{"compound": "SnSi2S6", "space_group": "C2/c", "method": "ML-r2SCAN and r2SCAN+rVV10", "n": 2.29}
{"compound": "GdVIn2O7", "space_group": "P-1, No. 2", "method": "ML-DFT-HSE06", "n": 2.06}
{"compound": "BaMgAsF", "space_group": "P4_122, No. 91", "method": "ML-DFT-HSE06", "n": 2.33}
{"compound": "GeO(SO4)", "space_group": "Pnma", "method": "ML-HSE06, on the structure from r2SCAN+rVV10, of the electrons alone, at long wavelengths", "n": 1.69}
{"compound": "La2NiPbO6", "space_group": "P2_1/c, No. 14", "method": "ML-r2SCAN+U and HSE06", "n": 2.21}
{"compound": "SrMn2(As2O7)2", "space_group": "P-1, No. 2", "method": "ML-r2SCAN+U and HSE06", "n": 1.83}
{"compound": "Cs6TeO6", "space_group": "R-3, No. 148", "method": "ML-DFT-r2SCAN", "n": 1.83}
{"compound": "Sr2(O2)F2", "space_group": "C2/m, No. 12", "method": "ML-DFT-r2SCAN", "n": 1.595}
{"compound": "Ba2Lu2O5", "space_group": "Ima2", "method": "ML-r2SCAN, of the electrons alone, at long wavelengths", "n": 1.95}
{"compound": "Rb2YF5", "space_group": "Pnma, No. 62", "method": "ML-DFT-HSE06", "n": 1.443}
{"compound": "AgHgTeBr", "space_group": "Pmc2_1, No. 26", "method": "ML-DFT-HSE06", "n": 2.49}
{"compound": "Zn4Sn3RuP16O48", "space_group": "P1, No. 1", "method": "ML-DFT-r2SCAN", "n": 1.71}